We used a machine-learned model to estimate what the named method would give for every value below; these are not calculations or measurements. Some random noise has been added.

In this work, the relaxed work of separation for Pd(001)/polar orthorhombic hafnia-type ZrO2(110) with F impurities at 1.1e15 cm⁻² between film and substrate (remark: not checked against measurements) at the estimated r2SCAN level is 1.6 J/m2.
Turning to the Mo(110)/HfO2(111) (baddeleyite structure) boundary decorated with 10.3 atoms/nm² of H (remark: this method failed a lab check: a work of adhesion's change between two substrates), the estimated r2SCAN+rVV10 relaxed work of adhesion amounts to 1.0 J/m².
Turning to an interface holding 3.8 atoms/nm² of Zr between Ir(111) and Pd2Si(11-21) (Fe2P structure) (remark: this method has passed no lab check, and failed one on pairs that react), the estimated r2SCAN+rVV10 interfacial work of separation (both surfaces relaxed, impurity retained by the one that binds it more strongly) amounts to 3.6 J/m2.
The value we adopt for the estimated r2SCAN relaxed work of separation of B-ended aluminium diboride-type ZrB2(0001) covered first with N at an areal density of 3.8 nm^-2 and then with Cd(0001) (remark: not checked against measurements) is 0.8 J/m².
The short answer is that the estimated r2SCAN relaxed work of adhesion for Cr(110) in contact with Ta2C(01-11) (anti-CdI2 structure) across an interface containing 3.4 atoms of B per square nanometre (remark: not checked against measurements) is 4.8 J/m².
Within the estimated r2SCAN approximation, the work of separation (relaxed, with the impurity staying on whichever surface gives the lower energy) for In(101) in contact with NiSi2(110) (fluorite structure) across an interface containing O at a coverage of 1/2 ML (remark: not checked against measurements) takes the value about 0.5 J/m².
Property: separation energy per unit area (after relaxation, impurity kept on the side that minimizes the energy); system: the Ag(111)/TiN(110) (rock salt structure) interface after the addition of 2/3 ML of N (remark: this method has passed no lab check, and failed one on pairs that react); estimated r2SCAN+rVV10 value: 1.9 J/m².
[estimated r2SCAN] The relaxed film-substrate work of separation for the Au(111)/Pt-ended delafossite-type PtCoO2(0001) junction incorporating an amount of Zr equivalent to 1/4 ML (remark: not checked against measurements) is 2.2 J/m².
Note that the estimated r2SCAN relaxed work of separation (cost per unit area of detaching the film, with the impurity on the more favourable face) for an interface holding 1 ML of Cr between Ba(110) and Y-ended YB2(11-21) (aluminium diboride structure) (remark: not checked against measurements) is about 1.24 J/m².
